These calculated values have been blurred a little, so none is exact

According to approximate HSE06, the nearest-neighbour pair of Ca occupying one Al site and Y substituting for Al in α-Al2O3 has a transition level above valence band (+2/+1) of 0.44 eV.
According to approximate HSE06, S substituting for O paired with substitutional Ba on the Hf site at nearest-neighbour distance in monoclinic HfO2 (remark: Ba_Hf–S_O(+4) may not be converged) has a ε(+4/+2) above the valence band maximum of 2.42 eV.
According to approximate HSE06, the 1NN complex of a single N atom replacing C with Si substituting for C in 4H-SiC (P63mc) (remark: at or just beyond a band edge in HSE06) has a +2/+1 ionization level above the VBM of -0.28 eV.
According to approximate HSE06, substitutional Mg on the B sublattice in bulk hexagonal BN has a +1/0 thermodynamic level (from VBM) of 0.73 eV.
At the approximate HSE06 level, the C_O-C_O complex in β-Ga2O3 (C2/m) (remark: C_O–C_O(+6) may not be converged; C_O–C_O(+4) may not be converged; the host may rearrange around C_O–C_O(+4); the host may rearrange around C_O–C_O(+6)) shows a +6/+4 ionization level above the VBM of 0.48 eV.
According to approximate HSE06, the Hf_Al substitutional defect immediately neighbouring Ti occupying one Al site in wurtzite AlN (P63mc) has a +2/+1 thermodynamic level (from VBM) of 2.7 eV.
According to approximate HSE06, Fe on Ga's site next to O on N's site in wurtzite GaN (P63mc) has a +1/0 charge-state transition energy above the VBM of 1.98 eV.
At the approximate HSE06 level, the Bi_Si-V_Si complex in c-Si shows a E(+1/0) − E_VBM of 0.21 eV.
At the approximate HSE06 level, the nearest-neighbour configuration of an interstitial H atom and Mg on the Si sublattice in low quartz (SiO2) (remark: Mg_Si–H_i(-3) is lower with its parts further apart; the host may rearrange around Mg_Si–H_i(-3); Mg_Si–H_i(-3) may not be converged) shows a position of the -1/-3 level above the VBM of 7.35 eV.